Surrogate-model predictions

When an orthorhombic perovskite NdScO3 (101)/hexagonal LaSeF (10-10) junction is calculated with ML-r2SCAN+rVV10, the work per unit area to separate the interface into two free surfaces is 1.43 J/m².